ML estimates for possibly hypothetical materials:

At the ML-DFT-r2SCAN level, monoclinic Hf$_2$Zr$_2$O (C2/m) shows a room-temperature resistivity of 46 micro-ohm cm.

At the ML-DFT-r2SCAN level, trigonal TiV$_3$Ga$_2$O$_2$ (P3m1) shows a room-temperature resistivity of 72 micro-ohm cm.